Estimates for ideal, clean interfaces

a Co(111) [Fm3̄m]/MgBr₂(0001) [P3̄m1] stack was studied in ML-predicted r²SCAN+rVV10 (remark: this method failed a lab check: work of separation), where its work of separation equals 0.3 J/m².
a TaB(010) [Cmcm]/YSi₂(101̄0) [P6/mmm] stack was studied in ML-predicted r²SCAN+rVV10, where its work of separation equals 4.2 J/m².
Within ML-predicted r²SCAN+rVV10, a MgTe(101̄0) [P6₃mc]/AcCl₃(101̄0) [P6₃/m] stack is found to have a work of separation of 0.3 J/m².
I4/mcm V5Si3(110) on Cmcm FeAl6(111) was studied in ML-predicted r²SCAN+rVV10, where its work of separation equals 3.6 J/m².
P6/mmm HfB2(11-20) on Fdd2 PtF4(110) was studied in ML-predicted r²SCAN+rVV10 (remark: this method failed a lab check: work of separation), where its work of separation equals 3.9 J/m².
Within ML-predicted r²SCAN+rVV10, Fm-3m Pt(111) on Aem2 Ta3S2(010) is found to have a work of separation of 1.5 J/m².
Within ML-predicted r²SCAN+rVV10, Zr(0001) on B-ended ScB2(11−21) (aluminium diboride structure) (remark: this method has passed no lab check, and failed one on pairs that react) is found to have a work of separation of 5 J/m².
an Ir(111) [Fm3̄m]/MgAu(110) [Pm3̄m] stack was studied in ML-predicted r²SCAN+rVV10, where its work of separation equals 3.3 J/m².